Please note that all values here are machine-learned estimates of the indicated method's results, not actual calculations or measurements. Some random noise has been added.

Density functional theory with ML-predicted DFT-HSE06 puts the binding energy (positive if they attract) (between neutral defects) for a nearest-neighbor In$_\text{Ge}$–Cd$_\text{Ge}$ pair in diamond-cubic Ge at about 0.38 eV.
For the Hf(Si)-Y(Si) complex in diamond cubic Si (Fd3̄m, #227), the complex binding energy (neutral defects, > 0 is attractive) expected from ML-predicted DFT-HSE06 is 2.5 eV.
With ML-predicted DFT-HSE06, the trap binding energy (last interstitial only, all species neutral, positive if trapped) for the defect in diamond cubic Si (Fd-3m) made by adding an interstitial manganese atom to a vacancy whose nearest neighbours include three Mg is 2.33 eV.
When a F interstitial adjacent to a Cr interstitial in Si-I is treated with ML-predicted DFT-HSE06, the association energy for neutral pair from neutral constituents (positive = bound) is 0.39 eV.
Evaluating the incremental binding energy (separate cluster and interstitial minus the combined complex, all neutral) for a vacancy whose nearest neighbours include one Bi in α-germanium after capturing a single vanadium interstitial with ML-predicted DFT-HSE06 gives 2.32 eV.
